Specification: ML-estimated highest phonon frequency ω_max of CoLiO3, 708 cm⁻¹